Surrogate-model predictions

With surrogate DFT-HSE06, we obtain for the Sc-Al pair (ScSi–AlSi) in alpha-quartz SiO₂ a pair binding energy (neutral pair from neutral constituents, positive means attraction) of 0.74 eV.